Estimated by a model fitted to DFT

film of Ac2O3 (0001) on trigonal La2O3 (0001) / estimated r2SCAN+rVV10 / work of separation: 1.88 J/m²
film of ZrSi (111) on Er (10-10) / estimated r2SCAN+rVV10 / work of separation: 2.66 J/m²
film of Ag3Sn (001) on YPO4 (110) / estimated r2SCAN+rVV10 (remark: this method failed a lab check: work of separation) / work of separation: 0.47 J/m²
film of TiAlN2 (001) [rock salt (100)] on TiAl (001) / estimated r2SCAN+rVV10 / work of separation: 4.9 J/m²
P63/mmc GaS(0001) on Cmcm CaPtO3(010) / estimated r2SCAN+rVV10 / work of separation: 0.74 J/m²
Mg (0001) deposited on PtSi (111) / estimated r2SCAN+rVV10 (remark: this method has passed no lab check, and failed one on pairs that react) / work of separation: 2.17 J/m²
film of Cu (100) on NiO (100) / estimated r2SCAN+rVV10 (remark: this method failed a lab check: work of separation) / work of separation: 1.29 J/m²
film of rhombohedral GeTe (11-20) on RbN3 (112) / estimated r2SCAN+rVV10 / work of separation: 0.38 J/m²
film of Pd (100) on monoclinic ZrO2 (110) / estimated r2SCAN+rVV10 (remark: this method failed a lab check: work of separation) / work of separation: 1.44 J/m²
film of ZrMo2 (111) on YPo (100) / estimated r2SCAN+rVV10 / work of separation: 2.41 J/m²
film of LaNi2 (100) on Bi2Te2S (0001) / estimated r2SCAN+rVV10 (remark: this method failed a lab check: work of separation) / work of separation: 1.69 J/m²
film of ThTe (110) on HfRu (111) / estimated r2SCAN+rVV10 / work of separation: 3.48 J/m²
Cmcm SrSn(111) on Pnma Ni2Si(100) / estimated r2SCAN+rVV10 / work of separation: 2.2 J/m²
film of Ba3As2O8 (0001) on Ba3In2O6 (001) / estimated r2SCAN+rVV10 / work of separation: 0.65 J/m²
film of Ta2B (001) on CuAl2 (110) / estimated r2SCAN+rVV10 / work of separation: 3.62 J/m²
film of W2B (001) on Bi2GeO5 (100) / estimated r2SCAN+rVV10 (remark: this method failed a lab check: work of separation) / work of separation: 3.73 J/m²
Fd-3m MgRh2O4(110) on Pm-3m SrZrO3(110) / estimated r2SCAN+rVV10 / work of separation: 2.99 J/m²
film of Sr3Ti2O7 (001) on BaF2 (110) / estimated r2SCAN+rVV10 / work of separation: 0.52 J/m²
film of CuGaS2 (110) on PdS (101) / estimated r2SCAN+rVV10 / work of separation: 1.06 J/m²
film of IrSi (010) on YGa2 (10-11) / estimated r2SCAN+rVV10 / work of separation: 2.83 J/m²
film of cubic TaN (100) on CaSe (100) / estimated r2SCAN+rVV10 (remark: this method failed a lab check: work of separation) / work of separation: 0.73 J/m²
film of Ag (110) on HfRu (100) / estimated r2SCAN+rVV10 / work of separation: 3.06 J/m²
P63/mcm Hf5Ge3(0001) on Pm-3m Ba3SnO(111) / estimated r2SCAN+rVV10 / work of separation: 2.3 J/m²
film of NdCd (110) on LuIr2 (111) / estimated r2SCAN+rVV10 / work of separation: 3.33 J/m²
film of V (100) on Al (111) / estimated r2SCAN+rVV10 / work of separation: 3.55 J/m²
film of LaMg2 (100) on Re (10-11) / estimated r2SCAN+rVV10 / work of separation: 3.07 J/m²
film of TbMg (100) on Rb2O (110) / estimated r2SCAN+rVV10 (remark: this method failed a lab check: work of separation) / work of separation: 1.37 J/m²
film of NiMnSb (110) on Mo3Ge (100) / estimated r2SCAN+rVV10 / work of separation: 3.02 J/m²
film of PbTe (110) on CuGaS2 (110) / estimated r2SCAN+rVV10 / work of separation: 0.46 J/m²
Zn (0001) deposited on NaCl (110) / estimated r2SCAN+rVV10 (remark: this method failed a lab check: a work of adhesion's change between two substrates) / work of separation: 0.4 J/m²
film of Al (100) on PdSi (111) / estimated r2SCAN+rVV10 / work of separation: 2.46 J/m²
film of Ag (110) on CuAl (001) / estimated r2SCAN+rVV10 / work of separation: 2.11 J/m²